Approximate values from a learned model for known or invented materials (not calculations)

Within ML-r²SCAN, Zr3MnAl3Ge2 [P-62m, #189] is found to have an elastic stiffness constant C13 of 80 GPa.

Within ML-r²SCAN, Dy2MoO6 [C2/c, #15] (remark: 4f moments left out) is found to have a log-log slope of magnetic moment versus volume of 0.2.